Estimates, from a fitted model

ML-estimated refractive index n
Ni0.51Cu0.49Al2O4: 1.86
Cs3NaFeCl5.88Br0.12: 1.63
Ca3Y2H12O12: 1.64
Al4Zn4Si4P2O23: 1.64
Sr(NH3)2Br2: 1.70
AlTlS2: 2.51
TbYbO3: 1.99
Ti2MnCdO6: 2.35